Estimated by a model fitted to DFT

rhombohedral GeSb₂Te₄(0001)/fluorite CaF₂(110) interface by ML-predicted r2SCAN+rVV10 => W_sep 0.26 J m-2
A15 Cr₃Si(110)/hexagonal Mg(101̄1) interface by ML-predicted r2SCAN+rVV10 => W_sep 2.86 J m-2
I-43d Y2C3(110) on Fddd Ag2SeO4(011) by ML-predicted r2SCAN+rVV10 (remark: this method failed a lab check: work of separation) => W_sep 3.28 J m-2
zinc-blende ZnTe(110)/orthorhombic Zn₂SnO₄(100) [spinel (110)] interface by ML-predicted r2SCAN+rVV10 => W_sep 0.98 J m-2
perovskite Ti₃AlC(111)/trigonal NiTe₂(0001) interface by ML-predicted r2SCAN+rVV10 => W_sep 2.35 J m-2
P63/mmc Re(10-11) on Fm-3m Co(110) by ML-predicted r2SCAN+rVV10 => W_sep 5.14 J m-2
Im-3m W(110) on Pnma Cr3C(001) by ML-predicted r2SCAN+rVV10 => W_sep 6.11 J m-2
Fm-3m Cu(100) on F-43m NbRuSb(100) by ML-predicted r2SCAN+rVV10 (remark: this method failed a lab check: work of separation) => W_sep 2.5 J m-2
rock-salt PaAs(100)/tetragonal BaCu₂O₂(001) interface by ML-predicted r2SCAN+rVV10 (remark: this method failed a lab check: work of separation) => W_sep 2.31 J m-2
interface between Ca(001) and B-terminated CuAl2-type Ta₂B(001) by ML-predicted r2SCAN+rVV10 (remark: this method has passed no lab check, and failed one on pairs that react) => W_sep 2.33 J m-2
Pm-3m HfIr3(100) on P-4m2 AlGaAs2(112) [zincblende (110)] by ML-predicted r2SCAN+rVV10 (remark: this method failed a lab check: work of separation) => W_sep 3.71 J m-2
orthorhombic SiSe₂(010)/orthorhombic Sc₂Te₃(001) interface by ML-predicted r2SCAN+rVV10 => W_sep 0.23 J m-2
I4/mcm W2B(001) on Fdd2 Au2O3(010) by ML-predicted r2SCAN+rVV10 (remark: this method failed a lab check: work of separation) => W_sep 6.51 J m-2
P63/mmc GaSe(0001) on C2/c Y2GeO5(20-1) by ML-predicted r2SCAN+rVV10 => W_sep 0.37 J m-2
orthorhombic Ge₂ON₂(010)/cubic Ar(110) interface by ML-predicted r2SCAN+rVV10 => W_sep 0.14 J m-2
rhombohedral Y₂C(101̄4)/AlB2-type YSi₂(101̄0) interface by ML-predicted r2SCAN+rVV10 => W_sep 2.4 J m-2
γ-Sr₂GeSe₄(100)/hexagonal CdSe(112̄0) interface by ML-predicted r2SCAN+rVV10 => W_sep 0.45 J m-2
anti-ThCr2Si2-type Gd₂BiO₂(001)/tetragonal Sr₂ZnN₂(110) interface by ML-predicted r2SCAN+rVV10 (remark: this method failed a lab check: work of separation) => W_sep 1.81 J m-2
cubic GaSb(100)/PbFCl-type BaHCl(001) interface by ML-predicted r2SCAN+rVV10 => W_sep 0.43 J m-2
hexagonal TiB₂(101̄2)/rutile RuO₂(101) interface by ML-predicted r2SCAN+rVV10 => W_sep 4.58 J m-2
Pm-3n Mo3Si(100) on I4/mcm Fe2B(001) by ML-predicted r2SCAN+rVV10 => W_sep 4.8 J m-2
hexagonal Ta₂AlC(0001)/cubic GaAs(111)B interface by ML-predicted r2SCAN+rVV10 (remark: this method failed a lab check: work of separation) => W_sep 3.47 J m-2
Pmmn Cu3Sn(100) on Im-3m Li(110) by ML-predicted r2SCAN+rVV10 => W_sep 1.83 J m-2
hexagonal Hf(0001)/bcc K(111) interface by ML-predicted r2SCAN+rVV10 => W_sep 0.97 J m-2